Predictions of a model fitted to DFT for known or invented materials (not calculations)

[ML-r²SCAN with HSE06 band edges] BeSiAsP in I212121, Fe on Si's site (remark: further charges may be stable): donor ionization energy (0/+) = 1.4 eV
[ML-r²SCAN+rVV10 with HSE06 band edges] AgCdGaS3 in Cm, No. 8, Cd_Ag center (remark: further charges may be stable): donor ionization energy (0/+) = 0.0 eV
[ML-HSE06] W2MoS6 in Cmce, No. 64, Mo_i center (remark: further charges may be stable): donor ionization energy (0/+) = 0.5 eV
[ML-r²SCAN+rVV10 with HSE06 band edges] BiSb3Se6 in Cm, No. 8, Se_Bi center (remark: further charges may be stable): donor ionization energy (0/+) = 0.4 eV
[ML-HSE06] ordered Cd0.5Zn0.5S in Pna21, No. 33, vanadium substitutional on zinc (remark: further charges may be stable): donor ionization energy (0/+) = 0.8 eV
[ML-r²SCAN with HSE06 band edges] YCuTeS in P21/c, No. 14, As_S center (remark: further charges may be stable): donor ionization energy (0/+) = 1.1 eV
[ML-HSE06] TiSnO4 in Cm, No. 8, Sb_Sn center (remark: further charges may be stable): donor ionization energy (0/+) = 0.5 eV
[ML-r²SCAN with HSE06 band edges] Na3BiO3 in I-43m, No. 217, F_O center (remark: further charges may be stable): donor ionization energy (0/+) = 1.9 eV